Predictions of a model fitted to DFT:

| compound | symmetry | functional | result |
|---|---|---|---|
| Ca15Sb6TeS2O3 | P-1 | ML-r2SCAN+rVV10 shifted to the HSE06 gap | index of refraction for c-polarized light (589 nm) 3.25 |
| Ta-Ti-V-Co compound Ta5Ti10V3Co12 | Cmme | ML-r²SCAN | reflectance at a wavelength of 633 nm 55.7 % |